Surrogate-model predictions

Y at a Hf site paired with a N atom at an interstitial site in monoclinic HfO2 was studied in ML-HSE06, where its binding energy, neutral complex from neutral partners equals 2.6 eV.
Within ML-HSE06, the nearest-neighbour configuration of Ga substituting for Al and a single Sr atom replacing Al in wurtzite AlN (remark: shallow levels aren't counted) is found to have an energy of the +2/+1 transition below the conduction band bottom of 5.5 eV.
Within estimated HSE06, K in place of one In atom paired with a K interstitial in In0.5Ga0.5As, with In and Ga in alternate (001) planes (the real alloy is mostly random) is found to have a defect-pair binding energy for K_In(-2) + K_i(+1) → K_In–K_i(-1) of 0.77 eV.
The vanadium interstitial complexed with Ga-site Sn in wurtzite GaN was studied in ML-predicted hybrid DFT (HSE06) (remark: shallow levels aren't counted), where its (4+/3+) thermodynamic transition level above the valence band edge equals 0.78 eV.
Within surrogate r2SCAN, Mo_i [0] in bixbyite Sc2O3 is found to have a migration barrier of 1.86 eV.
Within ML-HSE06, the nearest-neighbour pair of Y on the Mg sublattice and a single Te atom replacing O in MgO (Fm-3m) is found to have a binding energy for E_F pinned at the conduction band's bottom of 0.46 eV.
Within ML-estimated r2SCAN, Mg migration by the vacancy mechanism in Ag (Fm-3m) (fcc, on Ag's site, paired with a vacancy of Ag) is found to have an energy barrier for diffusion (excluding formation) of 0.55 eV.
Interstitial He in the +2 charge state in ZnTe (zinc-blende) was studied in surrogate r2SCAN, where its rate-limiting migration barrier equals 0.68 eV.
Within estimated HSE06, As on the Y sublattice adjacent to an empty O lattice site in bixbyite Y2O3 (remark: shallow levels aren't counted) is found to have a ε(-1/-2) above the valence band maximum of 4.36 eV.
One N atom in an interstitial position adjacent to the Na interstitial in diamond cubic Si (Fd-3m) was studied in surrogate HSE06, where its binding energy in the neutral charge state equals 1.48 eV.
Within ML-predicted HSE06, Sr at a site normally held by Hf as a nearest neighbour of Mn at an interstitial site in hafnon, HfSiO4 is found to have a complex binding energy with E_F at mid-gap of 1.73 eV.
Within ML-HSE06, substitutional Ga on the Zn sublattice next to a Mn atom at an interstitial site in zinc-blende ZnSe is found to have an energy gain upon Ga_Zn(+1) + Mn_i(+1) → Ga_Zn–Mn_i(+2) of -0.13 eV.
Fe on Si's site next to Lu on Si's site in β-Si3N4 (P63/m) was studied in surrogate HSE06 (remark: shallow levels aren't counted), where its ε(-1/-2) referenced to the valence band edge equals 2 eV.
Migration of the vanadium interstitial in rutile TiO2 (P42/mnm, no. 136) (+2 charge state) was studied in ML-predicted HSE06, where its migration barrier equals 1.59 eV.
The P_O substitutional defect as a nearest neighbour of the Si-on-Zr substitution in monoclinic ZrO2 was studied in estimated HSE06, where its pair binding energy at total charge -1 equals 1.51 eV.
A complex of Zn in place of one B atom and a N interstitial in bulk hexagonal BN was studied in estimated HSE06 (remark: shallow levels aren't counted), where its transition level above valence band (-3/-4) equals 5.23 eV.